According to ML-r2SCAN meta-GGA, Sn2LaGe (space group P4/mmm) has an imaginary part of the dielectric constant at a wavelength of 633 nm of 21.4. According to ML-r2SCAN meta-GGA, Ir12Ni2Ta3Hf (space group P-6m2) has an imaginary part of the dielectric constant at a wavelength of 633 nm of 28.0. At the ML-r2SCAN meta-GGA level, Mg5PdCu4 (space group P4/mmm) shows an imaginary part of the dielectric constant at a wavelength of 633 nm of 14.8. According to ML-r2SCAN meta-GGA, CaCuAl3 (space group P-62m) has an imaginary part of the dielectric constant at a wavelength of 633 nm of 23.8. According to ML-r2SCAN meta-GGA, Ru2Co (space group P-3m1) has an imaginary part of the dielectric constant at a wavelength of 633 nm of 40.6. At the ML-r2SCAN meta-GGA level, Ru2Mn3 (space group P4/mmm) shows an imaginary part of the dielectric constant at a wavelength of 633 nm of 28.3. At the ML-r2SCAN meta-GGA level, Ag2Mg15Sr2 (space group R-3m) shows an imaginary part of the dielectric constant at a wavelength of 633 nm of 14.6. At the ML-r2SCAN meta-GGA level, Au5HfCo4 (space group P4/mmm) shows an imaginary part of the dielectric constant at a wavelength of 633 nm of 20.3. At the ML-r2SCAN meta-GGA level, Nb3As (space group Cccm) shows an imaginary part of the dielectric constant at a wavelength of 633 nm of 26.6. According to ML-r2SCAN meta-GGA, YAg5Ga7 (space group Imm2) has an imaginary part of the dielectric constant at a wavelength of 633 nm of 30.4. According to ML-r²SCAN+rVV10, ZrF (space group P-3m1) has an imaginary part of the dielectric constant at a wavelength of 633 nm of 11.0. At the ML-r2SCAN meta-GGA level, Ga4Zn4Ca3 (space group Immm) shows an imaginary part of the dielectric constant at a wavelength of 633 nm of 16.2. At the ML-r2SCAN meta-GGA level, Co12Zr4Mg15B12C2 (space group I-4m2) shows an imaginary part of the dielectric constant at a wavelength of 633 nm of 19.5. According to ML-r2SCAN meta-GGA, Pt2YCa (space group P2/m) has an imaginary part of the dielectric constant at a wavelength of 633 nm of 18.1. According to ML-r2SCAN meta-GGA, PtLa4Sc5 (space group P4/mmm) has an imaginary part of the dielectric constant at a wavelength of 633 nm of 19.6. At the ML-r²SCAN+rVV10 level, YSrHg2S4 (space group P2/m) shows an imaginary part of the dielectric constant at a wavelength of 633 nm of 1.0.